# Surrogate-model predictions for real and hypothetical materials

At the ML-r2SCAN+rVV10 level, C₁₀H₆Br₄Cl₂AgN₂ (space group C2/c, #15) shows an electron effective mass m* of 7 m_e.
At the ML-r2SCAN level, the Tl_Sn + Sn_Tl antisite pair in ZnTl₂SnP₄ (space group I4̄2m, #121) (charge: 0) shows an energy required to interchange two atoms on nearby lattice sites of 0.2 eV.
At the ML-r2SCAN level, Fe₆Si₂B (space group P6̄2m, #189) shows a ΔE_f of -0.3 eV/atom.
At the ML-r2SCAN with HSE06 band edges level, the boron phosphide (001)–CuGa₂ interface (remark: this method failed a lab check) shows a Schottky barrier Φ_n of 1.1 eV.
According to ML-r2SCAN+rVV10 with HSE06 band edges, Lu on Bi's site in LuBiS3 (space group P21/m) (in the growth that favours it most) (remark: further charges may be stable) has an E_form (E_F at midgap) of 0.2 eV.
According to ML-r2SCAN+rVV10 on a learned potential's paths, Pᵢ migration in Sr₅GeP₂ (space group P6₃/mmc, #194) (path: the easiest) has a barrier height for migration of 0.9 eV.
At the ML-r2SCAN+D4 level, the (001) facet of Hf₇Zr₇Cd₅Se₂₉S₄ (space group P2/m, #10) shows an IP of 6.1 eV.
According to ML-r2SCAN, Si₀.₈₁Ca₀.₁₉O₀.₉₆₂N₀.₅₆₅ glass (remark: a learned potential made the glass) has a static relative permittivity of 8.